Estimates for ideal, clean interfaces

R-3m Bi4Se3(0001) on P-421c Pd4S(100) by ML-estimated r2SCAN+rVV10 → work of separation W<sub>sep</sub> 1.7 J m-2
orthorhombic SrNbO<sub>3</sub>(010) on rhombohedral CuAlO<sub>2</sub>(01-12) by ML-estimated r2SCAN+rVV10 (remark: this method failed a lab check: work of separation) → work of separation W<sub>sep</sub> 1.62 J m-2
perovskite NdRhO<sub>3</sub>(100) on cubic ZnS(100) by ML-estimated r2SCAN+rVV10 → work of separation W<sub>sep</sub> 1.62 J m-2
cubic PbSe(111) on hexagonal ZnS(0001)B by ML-estimated r2SCAN+rVV10 → work of separation W<sub>sep</sub> 0.34 J m-2
hexagonal Hf<sub>3</sub>Al<sub>3</sub>C<sub>5</sub>(0001) on rhombohedral NaHF<sub>2</sub>(01-12) by ML-estimated r2SCAN+rVV10 (remark: this method failed a lab check: work of separation) → work of separation W<sub>sep</sub> 1.08 J m-2
R-3c LaAlO3(11-20) on P2/c InNbO4(110) by ML-estimated r2SCAN+rVV10 → work of separation W<sub>sep</sub> 2.17 J m-2
P63/mmc ScTe(10-11) on Pm-3m RuAl(100) by ML-estimated r2SCAN+rVV10 → work of separation W<sub>sep</sub> 4.5 J m-2
hexagonal TaB<sub>2</sub>(0001) on rutile IrO<sub>2</sub>(101) by ML-estimated r2SCAN+rVV10 → work of separation W<sub>sep</sub> 5.73 J m-2